Surrogate-model predictions

ML-estimated HSE06 run on hafnia (No. 29), Lu_Hf–Sc_Hf complex finished: binding energy (positive if they attract) (Fermi level at the host's own trapped hole's level) = 0.82 eV
estimated HSE06 run on 3C-silicon carbide, Zn diffusing interstitially, neutral charge state finished: migration barrier = 1.57 eV
ML-HSE06 run on gallium(III) nitride, C_Ga–W_Ga complex (remark: shallow levels aren't counted) finished: transition level above valence band (+3/+2) = 1.51 eV